Machine-learning estimates, not calculations

monoclinic gallium oxide, Cr-vacancy pair (Cr_i–V_Ga) / ML-HSE (remark: shallow levels aren't counted) / (0/+) CTL above the VBM 2.08 eV
cubic MgO (magnesium oxide) in Fm-3m, cubic, Te-Lu pair (Te_O–Lu_Mg) / ML-estimated HSE (remark: shallow levels aren't counted) / (+/2+) CTL above the VBM 1.16 eV
beta-silicon nitride in P6_3/m, hexagonal, C-Te pair (C_i–Te_N) / ML-estimated HSE (remark: shallow levels aren't counted) / (3-/-) CTL above the VBM 5.66 eV
monoclinic hafnium oxide, O-Re pair (O_i–Re_Hf) / surrogate HSE (remark: shallow levels aren't counted) / (0/+) CTL above the VBM 2.31 eV
c-silicon, pair made of vanadium at an interstitial site and Mn at an interstitial site / ML-estimated HSE (remark: shallow levels aren't counted) / (0/+) CTL above the VBM 0.79 eV
alpha-alumina in R-3c, rhombohedral, O-S pair (O_i–S_O) / surrogate HSE (remark: shallow levels aren't counted) / (2+/3+) CTL above the VBM 0.94 eV
baddeleyite (zirconia), W-Sc pair (W_Zr–Sc_Zr) / ML-estimated HSE (remark: shallow levels aren't counted) / (0/+) CTL above the VBM 3.16 eV
4H-silicon carbide, N-Mg pair (N_i–Mg_Si) / estimated HSE (remark: shallow levels aren't counted) / (0/+) CTL above the VBM 0.57 eV
monoclinic InGaZnO4 (IGZO) in P2/m, monoclinic, Ti-Mg pair (Ti_In–Mg_Ga), ordered alloy structure / ML-predicted HSE (remark: shallow levels aren't counted) / (0/+) CTL above the VBM 0.13 eV
rhombohedral lanthanum aluminate, Zr-Sn pair (Zr_La–Sn_La) / ML-predicted HSE (remark: shallow levels aren't counted) / (-/0) CTL above the VBM 4.85 eV
cubic yttrium oxide in Ia-3, cubic, H-La pair (H_i–La_Y) / ML-estimated HSE (remark: shallow levels aren't counted) / (-/+) CTL above the VBM 3.46 eV
α-quartz SiO2 in P3221, Be on Si's site next to Te on O's site / surrogate HSE (remark: shallow levels aren't counted) / (+/2+) CTL above the VBM 1.63 eV